W5Si3 on an AlGaN2 (10-10) substrate | ML-DFT-r2SCAN | interfacial energy γ: 1.96 J m-2
Pd2B on an InGaP2 (001) substrate | ML-DFT-r2SCAN | interfacial energy γ: 0.47 J m-2